Surrogate-model predictions

monoclinic hafnia, complex of a substitutional In impurity at the Hf site and a substitutional Fe impurity at the Hf site (In_Hf–Fe_Hf) by estimated HSE06 -> pair binding energy ((Fe_Hf-In_Hf)[0] formed from Fe_Hf[+] + In_Hf[−], energy released on pairing) 0.39 eV